# Machine-learning estimates (not first-principles results)

According to ML-r2SCAN+rVV10 and r2SCAN, ordered GaP0.75As0.25 (I-42m) has a largest effective transverse piezoelectric coefficient of a clamped film of 0.160 C/m².